Within ML-r2SCAN+rVV10, a ScSbSe3(105) slab in P43212 is found to have an ionization potential of 5.45 eV.
Within ML-r2SCAN meta-GGA, Be2ZnMoN4 in I-42m (remark: without LO-TO splitting) is found to have a top optical phonon of 893 cm⁻¹.
Within ML-r2SCAN+rVV10, a Rb4Re6(CN)4S9(01-1) slab in P-1 (from the bulk band edges) is found to have an ionization potential of 4.55 eV.
Within ML-r2SCAN meta-GGA, YRhPt2Si2 in P-3m1 is found to have a plasma frequency of 5.19 eV.